Values estimated by a neural network for real and hypothetical materials:

We ran ML-r2SCAN on amorphous Fe67Nb22Co11 (remark: a learned potential made the glass; the modulus is about 15% above a fully relaxed glass's) and found that its Young's modulus E is 144 GPa.
When amorphous Mo oxide is calculated with ML-r2SCAN+rVV10 (remark: a learned potential made the glass), the Young's modulus E is 41.0 GPa.
We ran ML-r2SCAN+rVV10 on a-Si0.85Mg0.15O1.69N0.11 (remark: a learned potential made the glass) and found that its Young's modulus E is 80 GPa.
When amorphous Zr73Sn20Cu7 oxide is calculated with ML-r2SCAN+rVV10 (remark: a learned potential made the glass), the Young's modulus E is 133 GPa.
When amorphous Al79Mg21 oxide is calculated with ML-r2SCAN+rVV10 (remark: a learned potential made the glass), the Young's modulus E is 147 GPa.
When amorphous Si77Zr12P11 oxide is calculated with ML-r2SCAN+rVV10 (remark: a learned potential made the glass), the Young's modulus E is 64 GPa.
We ran ML-r2SCAN+rVV10 on amorphous Sb15Ge5S65Se15 (remark: a learned potential made the glass) and found that its Young's modulus E is 14.2 GPa.
When a-SiO2-In2O3-Al2O3-ZnO (molar ratio 51.4:23.6:11.5:13.5) is calculated with ML-r2SCAN+rVV10 (remark: a learned potential made the glass), the Young's modulus E is 92 GPa.
We ran ML-r2SCAN+rVV10 on a-HfO2-ZrO2-Y2O3 (molar ratio 63.7:26.4:9.9) (remark: a learned potential made the glass) and found that its Young's modulus E is 141 GPa.
We ran ML-r2SCAN+rVV10 on a-Te56S37Si4Ge3 (remark: a learned potential made the glass) and found that its Young's modulus E is 17.3 GPa.
When a-Ga2O3-In2O3-WO3-TeO2 (molar ratio 37.8:30.3:18.5:13.4) is calculated with ML-r2SCAN+rVV10 (remark: a learned potential made the glass), the Young's modulus E is 90 GPa.
We ran ML-r2SCAN+rVV10 on a-Nb0.66Si0.22Sc0.12O0.91N0.91 (remark: a learned potential made the glass) and found that its Young's modulus E is 132 GPa.
We ran ML-r2SCAN+rVV10 on a-Al41N24C21H14 (mass density 2.580 g cm⁻³) (remark: a learned potential made the glass) and found that its Young's modulus E is 247 GPa.
We ran ML-r2SCAN on amorphous Co83Sc11B6 (remark: a learned potential made the glass; the modulus is about 15% above a fully relaxed glass's) and found that its Young's modulus E is 135 GPa.
When a-Si0.92Ba0.08O0.94N0.65 is calculated with ML-r2SCAN+rVV10 (remark: a learned potential made the glass), the Young's modulus E is 118 GPa.
We ran ML-r2SCAN on a-N72La15Hf13 (remark: a learned potential made the glass; the modulus is about 15% above a fully relaxed glass's) and found that its Young's modulus E is 85 GPa.
When amorphous Fe47Co29Ta7Cr17 is calculated with ML-r2SCAN (remark: a learned potential made the glass; the modulus is about 15% above a fully relaxed glass's), the Young's modulus E is 148 GPa.
We ran ML-r2SCAN on amorphous Zr80B10Nb10 (remark: a learned potential made the glass; the modulus is about 15% above a fully relaxed glass's) and found that its Young's modulus E is 73 GPa.
When a-Hf25Mg14.1Sr4.8O30.3N25.8 is calculated with ML-r2SCAN+rVV10 (remark: a learned potential made the glass), the Young's modulus E is 129 GPa.
We ran ML-r2SCAN+rVV10 on a-Y2O3-La2O3-Ga2O3 (36 mol% La2O3 and 20 mol% Ga2O3, balance Y2O3) (remark: a learned potential made the glass) and found that its Young's modulus E is 94 GPa.
When a-In2O3-ZnO-SnO2 (34.5 mol% ZnO and 21.6 mol% SnO2, balance In2O3) is calculated with ML-r2SCAN+rVV10 (remark: a learned potential made the glass), the Young's modulus E is 109 GPa.
When a-ZnO-GeO2-WO3-Al2O3 (molar ratio 63.6:20.5:13.3:2.6) is calculated with ML-r2SCAN+rVV10 (remark: a learned potential made the glass), the Young's modulus E is 77 GPa.
We ran ML-r2SCAN+rVV10 on amorphous Ni36Bi31Ti25Hf8 oxide (remark: a learned potential made the glass) and found that its Young's modulus E is 84 GPa.
When a-Ta2O5-SiO2-TiO2 (molar ratio 39.9:39.2:21) is calculated with ML-r2SCAN+rVV10 (remark: a learned potential made the glass), the Young's modulus E is 83 GPa.
When amorphous Ta24Se44Te32 is calculated with ML-r2SCAN+rVV10 (remark: a learned potential made the glass), the Young's modulus E is 27.7 GPa.
We ran ML-r2SCAN+rVV10 on a-Ta2O5-La2O3-CaO (molar ratio 57:29.9:13.1) (remark: a learned potential made the glass) and found that its Young's modulus E is 85 GPa.
We ran ML-r2SCAN+rVV10 on a-TiO2-GeO2 (42 mol% GeO2, balance TiO2) (remark: a learned potential made the glass) and found that its Young's modulus E is 84 GPa.
When a-Hf0.55La0.3Si0.15O1.37N0.32 is calculated with ML-r2SCAN+rVV10 (remark: a learned potential made the glass), the Young's modulus E is 113 GPa.
When a-SrO-Ga2O3 (molar ratio 88.3:11.7) is calculated with ML-r2SCAN+rVV10 (remark: a learned potential made the glass), the Young's modulus E is 58 GPa.
When a-Al0.46Hf0.35La0.19O1.04N0.42 is calculated with ML-r2SCAN+rVV10 (remark: a learned potential made the glass), the Young's modulus E is 133 GPa.
When a-N43Si57 (mass density 2.565 g cm⁻³) is calculated with ML-r2SCAN+rVV10 (remark: a learned potential made the glass), the Young's modulus E is 177 GPa.
We ran ML-r2SCAN+rVV10 on amorphous Sr24Pt26S38Se12 (remark: a learned potential made the glass) and found that its Young's modulus E is 41.0 GPa.